Neural-network predictions for materials that may not exist (not first-principles results)

crystal & symmetry & case & method & remark & result \\
\hline
Ba3CaAu14F26 & #25 & - & ML-r2SCAN & - & formation energy -1.78 eV/atom \\
a-Si0.7Nb0.3O2.15/GaN heterojunction & - & - & ML-r2SCAN with hybrid band edges & a learned potential made the glass; this method failed a lab check & ΔEc (barrier for electrons) 1.89 eV \\
Er2NiGe2 & C2/m & - & ML-r2SCAN & - & shear modulus G 63 GPa \\
Ti3Be deposited on a-ZrO2 & - & - & ML-r2SCAN & a learned potential made the glass; this method failed a lab check & effective metal work function 3.76 eV \\
Ba3Ca2Ge2N6 & #12 & - & ML-HSE06 & - & estimated electronic band gap 2.64 eV \\
Re(0001)/KBr(001) (rock salt type) & - & - & ML-r2SCAN+rVV10 with HSE06 band edges & - & ΦBn 2.25 eV \\
a-Ta0.45Si0.44Al0.11O1.08N0.72 & - & - & ML-r2SCAN & a learned potential made the glass & energy of formation (E_form) -2.09 eV/atom \\
Ag4ZnSn & #123 & (103) face & ML-r2SCAN & - & surface energy γ 0.70 J/m2 \\
Y3Ga2Fe3O12 & #36 & - & ML-r2SCAN, quasi-harmonic to first order & - & r²SCAN orientation-averaged coefficient of linear thermal expansion at 300 K 7.2 ×10⁻⁶ K⁻¹ \\
BaCu5Ga3 & #63 & (130) face & ML-r2SCAN & - & work function 3.51 eV \\
a-B2O3-SiO2-P2O5-Li2O (molar ratio 52.1:34.7:7.4:5.8) & - & - & ML-r2SCAN+rVV10 & a learned potential made the glass & formation energy relative to the pure elements -2.60 eV/atom \\
Li2GeCF10 & #136 & - & ML-r2SCAN+U+rVV10 & - & bulk modulus B0 31.8 GPa \\
Ge4Zn2O & #12 & (010) face & ML-r2SCAN & - & surface energy γ 0.79 J/m2 \\
ZnZrO3 & I4/mcm & Zn vacancy, in the growth that favours it most & ML-r2SCAN with HSE06 band edges & further charges may be stable & formation energy for EF in the middle of the band gap 0.87 eV \\
Zn2GeS4 & #121 & - & ML-r2SCAN & - & isotopically pure average lattice thermal conductivity at 300 K (r2SCAN, BTE) 12.6 W/m-K \\
TmB3O6 & C2/c & - & ML-r2SCAN & - & average electron effective mass 1.83 m_0 \\
amorphous Ti48Zn35Nb17 oxide & - & - & ML-r2SCAN with HSE06's shift & a learned potential made the glass; this method failed a lab check & estimated Tauc bandgap Eg 4.08 eV \\
Sn4SiS6 & #9 & - & ML-HSE06 & - & estimated electronic band gap 1.91 eV \\
CaPtMg5 & P4/mmm & - & ML-r2SCAN & - & formation energy -0.35 eV/atom \\
SrLaAuGe & #5 & - & ML-r2SCAN & - & room-temperature resistivity 155 μΩ-cm \\
Cmcm BaPd(010)/P6_3/mmc BaAgP(10-10) stack & - & - & ML-r2SCAN+rVV10 with HSE06 band edges & this method failed a lab check & ΦBn 0.36 eV \\
a-Ta2O5-Bi2O3 (molar ratio 69:31) & - & - & ML-r2SCAN+rVV10 & a learned potential made the glass & Young's modulus 76 GPa \\
SrAg2O2 & #141 & - & ML-r2SCAN & - & bulk modulus B0 76 GPa \\
single-layer α-In2Se3 (octahedral In down)/CoSi2(111) interface & - & - & ML-r2SCAN+rVV10 & - & Wad (unrelaxed) 1.21 J/m2 \\
Li5AgS3 & #15 & - & ML-HSEsol & - & electronic dielectric constant 4.21 \\
Os(0001) on LiF(001) (rock salt structure) & - & - & ML-r2SCAN+rVV10 with HSE06 band edges & - & ΦBn 6.63 eV \\
Co2Ge3S8 & #81 & - & ML-r2SCAN & - & isotopically pure average lattice thermal conductivity at 300 K (r2SCAN, BTE) 9.4 W/m-K \\
SnGe2Si & #122 & (101) face, from the bulk band edges & ML-HSE06 & - & ionization potential 4.52 eV \\
F-43m BeSe(110)/Pnma ScAlO3(100) & - & - & ML-r2SCAN+rVV10 & this method failed a lab check & W_sep 1.35 J/m2 \\
Ba5Cr8Mn4O21 & #87 & - & ML-HSE06 & - & electronic dielectric constant 5.01 \\
junction between SiSn (Sn fraction 0.03125) and SiGe (Ge fraction 0.5), strained to In0.6875Ga0.3125P (110) & - & - & ML-HSE06 + SOC & this method failed a lab check & band offset CBM(Si0.5Ge0.5) − CBM(Si0.96875Sn0.03125) 0.21 eV \\
Pd(AsF6)2 & #2 & (001) face & ML-r2SCAN+rVV10 & - & surface energy γ 0.15 J/m2 \\